Machine-learning estimates, not calculations

Calculations on Fm-3m Au(110) on I41/a HfGeO4(001) with ML-estimated r²SCAN+rVV10 (remark: this method failed a lab check: work of separation) yield a work of separation of 0.7 J/m².
With ML-estimated r²SCAN+rVV10, we obtain for Hf3Ge2 (111) [P4/mbm] with a Zr5Te4 (110) [I4/m] overlayer a work of separation of 1.97 J/m².
Calculations on P63/mmc Ti3Al(0001) on Fm-3m ZrO2(111) with ML-estimated r²SCAN+rVV10 (remark: this method failed a lab check: work of separation) yield a work of separation of 2.3 J/m².
With ML-estimated r²SCAN+rVV10, we obtain for Fe (110) [Im-3m] with an Yb (100) [Fm-3m] overlayer a work of separation of 2.54 J/m².
Calculations on ThP (100) [Fm-3m] with a Cu3Sn (001) [Pmmn] overlayer with ML-estimated r²SCAN+rVV10 yield a work of separation of 1.62 J/m².
Calculations on Pm-3m HoRh(111) on Pm-3m ZrRu(110) with ML-estimated r²SCAN+rVV10 yield a work of separation of 3.51 J/m².
Calculations on BaHfN2 (001) [P4/nmm] with a Cu (110) [Fm-3m] overlayer with ML-estimated r²SCAN+rVV10 (remark: this method failed a lab check: work of separation) yield a work of separation of 1.09 J/m².
With ML-estimated r²SCAN+rVV10, we obtain for MgS (100) [Fm-3m] with a CoPt (001) [P4/mmm] overlayer (remark: this method failed a lab check: work of separation) a work of separation of 1.74 J/m².
With ML-estimated r²SCAN+rVV10, we obtain for R-3m Bi(0001) on I41/amd WB(001) a work of separation of 1.01 J/m².
Calculations on KNbO3 (100) [Amm2] with a KF (100) [Fm-3m] overlayer with ML-estimated r²SCAN+rVV10 yield a work of separation of 0.3 J/m².
Calculations on the LiYF4 (112) (scheelite type)–Ni (001) interface with ML-estimated r²SCAN+rVV10 (remark: this method failed a lab check: a work of adhesion's change between two substrates) yield a work of separation of 0.69 J/m².
Calculations on Te (10-10) [P3_121] with a PdHg (110) [P4/mmm] overlayer with ML-estimated r²SCAN+rVV10 (remark: this method failed a lab check: work of separation) yield a work of separation of 1.01 J/m².
With ML-estimated r²SCAN+rVV10, we obtain for KMgF3 (100) [Pm-3m] with a Pt (100) [Fm-3m] overlayer (remark: this method failed a lab check: work of separation) a work of separation of 0.61 J/m².
Calculations on MnPd (101) [P4/mmm] with a Nb4AlC3 (0001) [P6_3/mmc] overlayer with ML-estimated r²SCAN+rVV10 yield a work of separation of 3.77 J/m².
With ML-estimated r²SCAN+rVV10, we obtain for the BaF2 (110) (fluorite type)–Ni (111) interface (remark: this method failed a lab check: a work of adhesion's change between two substrates) a work of separation of 0.51 J/m².
Calculations on MoSi2 (101) [I4/mmm] with a LiGa (100) [Fd-3m] overlayer with ML-estimated r²SCAN+rVV10 yield a work of separation of 2.02 J/m².
With ML-estimated r²SCAN+rVV10, we obtain for Pd2B (010) [Pnnm] with a NiS (11-20) [R3m] overlayer a work of separation of 1.44 J/m².
With ML-estimated r²SCAN+rVV10, we obtain for P63/mmc Hf(0001) on P63mc CdSe(0001)B (remark: this method failed a lab check: work of separation) a work of separation of 2.82 J/m².
With ML-estimated r²SCAN+rVV10, we obtain for Pnma GdAlO3(001) on Pca21 HfO2(110) a work of separation of 2.57 J/m².
Calculations on Ti3InN (100) [Pm-3m] with a VN (100) [Fm-3m] overlayer with ML-estimated r²SCAN+rVV10 yield a work of separation of 4.83 J/m².
Calculations on R-3m CuCrO2(01-12) on P63/mmc InGaO3(11-20) with ML-estimated r²SCAN+rVV10 yield a work of separation of 1.25 J/m².
Calculations on CaAl4O7 (100) [C2/c] with a GeO2 (101) [P4_2/mnm] overlayer with ML-estimated r²SCAN+rVV10 yield a work of separation of 0.96 J/m².
Calculations on Ir3Si (110) [I4/mcm] with a Pd (111) [Fm-3m] overlayer with ML-estimated r²SCAN+rVV10 yield a work of separation of 4.48 J/m².
Calculations on Si3N4 (10-10) [P6_3/m] with a NbIr (110) [P4/mmm] overlayer with ML-estimated r²SCAN+rVV10 (remark: this method failed a lab check: work of separation) yield a work of separation of 3.5 J/m².
Calculations on the MoSi-terminated Mo3Si (001) (A15 type)–Al3Sc (111) interface with ML-estimated r²SCAN+rVV10 (remark: this method has passed no lab check, and failed one on pairs that react) yield a work of separation of 3.16 J/m².
Calculations on Fm-3m InTe(110) on F-43m ScAuSn(110) with ML-estimated r²SCAN+rVV10 (remark: this method failed a lab check: work of separation) yield a work of separation of 1.75 J/m².
With ML-estimated r²SCAN+rVV10, we obtain for Ge (111) [Fd-3m] with a ScTe (10-13) [P6_3/mmc] overlayer (remark: this method failed a lab check: work of separation) a work of separation of 1.93 J/m².
With ML-estimated r²SCAN+rVV10, we obtain for K2O (111) [Fm-3m] with a Ca3Ti2O7 (100) [Cmc2_1] overlayer a work of separation of 0.59 J/m².
Calculations on LaYO3 (001) [Pnma] with a Dy2O3 (110) [Ia-3] overlayer with ML-estimated r²SCAN+rVV10 yield a work of separation of 1.61 J/m².
Calculations on Ta2GaC (0001) [P6_3/mmc] with a CoPt (001) [P4/mmm] overlayer with ML-estimated r²SCAN+rVV10 yield a work of separation of 6.04 J/m².
Calculations on Fd-3m LaMg2(111) on P63/mmc Ru(10-10) with ML-estimated r²SCAN+rVV10 yield a work of separation of 3.8 J/m².
With ML-estimated r²SCAN+rVV10, we obtain for P63/mmc La(0001) on Pnma PdSi(101) a work of separation of 2.83 J/m².